Surrogate-model predictions for possibly hypothetical materials (not simulated directly).

Li3Mn8Al5 (Pm-3m), (310) surface; ML-r2SCAN; vacuum work function 3.77 eV
Ge2 Ir5(01-12) slab (R-3m); ML-r2SCAN+rVV10; vacuum work function 5.11 eV
β-Al0.25In0.5Ga1.25O3–β-(AlxGa1−x)2O3 (x = 0.75) heterointerface (substrate: β-Ga2O3(010)); an ML model of a dielectric-dependent hybrid + SOC (remark: this method failed a lab check); CBO (β-Al1.5Ga0.5O3 relative to β-Al0.25In0.5Ga1.25O3) 1.77 eV
amorphous Co39Si30P12Ta19; ML-r2SCAN (remark: a learned potential made the glass; the modulus is about 15% above a fully relaxed glass's); modulus of elasticity in tension 194 GPa
a-Zr0.39Si0.3B0.19P0.12Ox; ML-r2SCAN with HSE06's shift (remark: a learned potential made the glass; this method failed a lab check); predicted band gap energy by the Tauc method 5.65 eV
P63/m Nb3Se4 (11-20) deposited on F-43m cadmium selenide (110), coincidence cell 2; ML-r2SCAN+rVV10 with HSE06 band edges (remark: this method failed a lab check); n-type Schottky barrier -0.07 eV
aluminum arsenide–InxAl1−xAs (x = 0.5625) heterointerface (substrate: InP(001)); ML-HSE06 + SOC (remark: this method failed a lab check); VBO (AlAs relative to In0.5625Al0.4375As) -0.16 eV
cerium disulfide(101) slab (P21/m), from the bulk band edges; ML-HSE06; ionization energy 6.15 eV
Ca2In/Cd2SeTe (001) interface; ML-r2SCAN with HSE06 band edges (remark: this method failed a lab check); n-type Schottky barrier -0.43 eV
CuPd (110) on top of potassium bromide (001) (rock salt type); ML-r2SCAN+rVV10 with HSE06 band edges; n-type Schottky barrier 2.36 eV
zinc(II) oxide (P63mc), C(O) defect; ML-HSE06 (remark: further charges may be stable); (−/0) defect level above the top of the valence band 2.21 eV
iridium (001) on top of tantalum monoboride (111) (CrB type); ML-r2SCAN+rVV10 (remark: this method failed a lab check); interface separation energy 5.79 J m⁻²
PrO2Sn14 (F-43m), (311) surface; ML-r2SCAN; surface energy 0.51 J m⁻²
β-Al1.5Ga0.5O3/β-AlIn0.5Ga0.5O3 on β-Ga2O3(001); an ML model of a dielectric-dependent hybrid + SOC (remark: this method failed a lab check); VBO (β-Al1.5Ga0.5O3 relative to β-AlIn0.5Ga0.5O3) -0.35 eV
YRh2Ti2 (I4/mmm), (103) surface; ML-RPBE; ΔE_H (RPBE) -0.67 eV
TiCoSb (F-43m), O on Sb's site, in the growth that favours it most; ML-r2SCAN with HSE06 band edges (remark: further charges may be stable); defect formation enthalpy with the Fermi energy at midgap 6.16 eV
Br2 Ge1 H2 Si3 (Pm); ML-r2SCAN+rVV10; hole mass 0.52 m0
Co1 Fe6 Os1 (P4/mmm); ML-PBEsol; ρ(300 K) 12.4 μΩ cm
a-Sn0.71Zn0.24Zr0.05Ox; ML-r2SCAN+rVV10 (remark: a learned potential made the glass); modulus of elasticity in tension 123 GPa
Ag1 In1 Pd2 Ru2 Zr2(11-20) slab (R3m); ML-r2SCAN; surface energy 1.68 J m⁻²
Ba1 Bi1 Rb1 (P-62m), Vac(Bi)^{0} defect, in the bismuth-rich limit; ML-r2SCAN+rVV10; ΔEf 3.18 eV
C30H30N6O4 (I-42d); ML-r2SCAN+rVV10; compression modulus 13.5 GPa
a-Te0.53Se0.27Ge0.2; ML-r2SCAN+rVV10 (remark: a learned potential made the glass); modulus of elasticity in tension 17.2 GPa
praseodymium orthoniobate (P-1); ML-r2SCAN; low-frequency dielectric constant 19.3
Na2 S4 Si1 Zn1 (Pmn21), Vac(S) defect, at the chemical potential limit most favorable to the defect; ML-r2SCAN with HSE06 band edges (remark: further charges may be stable); defect formation enthalpy with the Fermi energy at midgap 1.72 eV
Cs2Li2SnO4 (P-1); ML-HSE06; predicted electronic band gap 4.42 eV
Mn11 Pd1 S24 (R-3); ML-HSE06+D3; ΔEf -0.67 eV per atom
amorphous Si43Y32Al25 oxide; an ML model of a learned potential; dens. 3.41 g/cm³
a-Si0.67Ge0.25Al0.08Ox; ML-r2SCAN (remark: a learned potential made the glass); static dielectric constant ε0 4.36
In3AlO6 (R-3), Al and In on each other's sites, charge: 0; ML-r2SCAN; antisite pair formation energy (nearby sites) 1.13 eV
monolayer hafnium disulfide in contact with iron (110); ML-r2SCAN+rVV10; ideal work of separation (unrelaxed) 1.65 J m⁻²
Ca4Zn3H14 (P-62m); ML-r2SCAN; low-frequency dielectric constant 14.4